According to ML-DFT-r2SCAN, a-SiO₂/a-HfO₂ (oxide layer: 50% Al + 50% Hg) (remark: a learned potential made the glass; this method failed a lab check; the HfO2 is largely crystalline) has a ΔV_T of -0.457 V.
According to ML-DFT-r2SCAN, an ErAs/CdS(000-1) stack has an interfacial energy of -0.86 J m-2.
At the ML-DFT-r2SCAN level, the interchange of one Sr atom and one La atom in strontium lanthanum rhodium oxide (Sr₃LaRhO₆) (R-3c) (charge: 0) shows an energy required to interchange two atoms on nearby lattice sites of 0.87 eV.
According to ML-HSE06+D3, Fe2S3 (Cmc21) has a predicted band gap E_g of 1.99 eV.
At the ML-r2SCAN+D3 level, amorphous As34S56Se10 (remark: a learned potential made the glass) shows a predicted bandgap without tail states of 2.01 eV.
At the ML-r2SCAN with HSE06 band edges level, O on F's site in Ba2Ge4O9F2 (C2/m) (remark: further charges may be stable) shows an E(0/-) - E_VBM of 1.90 eV.
According to ML-r2SCAN with HSE06 band edges, Cl on O's site in InVO4 (Cmcm) (in the growth that favours it most) (remark: further charges may be stable) has a midgap formation energy of 0.89 eV.
At the ML-DFT-HSE06 level, SrAg2P2 (I4/mmm) shows a predicted band gap E_g of 0.00 eV.
According to ML-DFT-HSE06, sodium calcium uranium nitride (Na₄CaU₃N₈) (R-3m) has a predicted band gap E_g of 2.54 eV.
At the ML-DFT-HSE06 level, TlFeCO₆Se (Pna2₁) shows a predicted band gap E_g of 3.24 eV.
At the ML-DFT-r2SCAN level, the (0001) surface plane of ordered Cs₄NI₁.₅Br₁.₅ (R-3m) shows a specific surface energy of 0.13 J m-2.
According to ML-r2SCAN+rVV10, amorphous Ge54Sb12Te25Se9 (remark: a learned potential made the glass) has a Young modulus of 38.8 GPa.
At the ML-DFT-r2SCAN level, a TaPt₃/Ga₂AsP(110) stack shows an interfacial energy of 0.94 J m-2.
According to ML-HSE06 + spin-orbit coupling, the interface of AlGaN (Al fraction 0.25) with InAlN (In fraction 0.1875), coherently strained to (0001)-oriented Al₀.₁₈₇₅Ga₀.₈₁₂₅N (remark: this method failed a lab check) has a conduction band lineup (In₀.₁₈₇₅Al₀.₈₁₂₅N measured from Al₀.₂₅Ga₀.₇₅N) of 0.01 eV.
At the ML-r2SCAN+rVV10 with HSE06 band edges level, Fe(111) deposited on InGaN₂(100) [wurtzite (11-20)] (remark: this method failed a lab check) shows an n-type Schottky barrier height of -0.10 eV.
According to ML-r2SCAN+rVV10 with HSE06 band edges, Pm-3m K3OI(100) on Immm Li2PdO2(001) has a valence band lineup (K₃OI measured from Li₂PdO₂) of 0.07 eV.